Estimates from a network trained on simulations for possibly hypothetical materials (not calculations):

Calculations on Ca₂Cu₃Sn₃Sr₂Zn₉ in P4mm, tetragonal with ML-r²SCAN yield a ħω_p of 4.34 eV. Calculations on AlCaO₄Y in Cmcm, orthorhombic with ML-r²SCAN yield a hole effective mass mp* of 1.51 mₑ. Calculations on a H interstitial in Mg₃O₈V₂ in R-3m, rhombohedral with ML-DD-RSH-CAM (remark: further charges may be stable) yield a (+/0) level relative to the valence band maximum of 2.93 eV. With ML-r2SCAN+rVV10, we obtain for CoSi₂(111) [Fm-3m]/CaMg₂As₂(10-11) [P-3m1] (remark: this method failed a lab check) a work of interfacial separation of 0.99 J/m2. Calculations on Er2MgSe4 in P4122 with ML-r²SCAN yield an incompressibility of 59 GPa. Calculations on interstitial Sr in ordered Sr₀.₅Ca₀.₅O in Pnma, orthorhombic with ML-HSE (remark: further charges may be stable) yield a (+/0) level relative to the valence band maximum of 4.79 eV. Calculations on a Ta₃AlC₂(0001) [P6₃/mmc] contact on Bi₂Te₃(0001) [R-3m] with ML-r2SCAN+rVV10 with HSE06 band edges (remark: this method failed a lab check) yield a ΦBn of -0.76 eV. Calculations on ordered SbPIrPtGe₀.₅Si₀.₅ in C2, monoclinic with ML-GGA-PBEsol yield an incompressibility of 167 GPa.